# Surrogate-model predictions for known or invented materials

When the potassium oxide K2O2 in Cmce, #64 is calculated with ML-r2SCAN, the C44 is 14.8 GPa.
When the lutetium iron oxide Lu3Fe5O12 in I-43m, #217 is calculated with ML-r2SCAN, the phonon free energy at 200 K is 52.1 meV/atom.
We ran ML-r2SCAN on the lanthanum zinc bismuth phosphide La4Zn2Bi3P3 in C2, #5 and found that its estimated band gap including spin-orbit coupling is 0.00 eV.
We ran ML-r2SCAN on La2CdCO6 in P23, #195 and found that its electron density-of-states effective mass is 0.87 mₑ.